Estimates from a network trained on simulations for materials that may not exist (not simulated directly).

When a-Ge12Sb21Se10Te57 is calculated with ML-r2SCAN+rVV10 (remark: a learned potential made the glass), the formation energy is 0.0 eV/atom.
We ran ML-r2SCAN+rVV10 on a-C66Zr34 (2.471 g/cc) (remark: a learned potential made the glass) and found that its formation energy is -0.1 eV/atom.
When a-La0.78Nb0.18Hf0.04O1.7 is calculated with ML-r2SCAN+rVV10 (remark: a learned potential made the glass), the formation energy is -3.6 eV/atom.
We ran ML-r2SCAN+rVV10 on a-B0.64Ca0.36O1.32 (remark: a learned potential made the glass) and found that its formation energy is -2.9 eV/atom.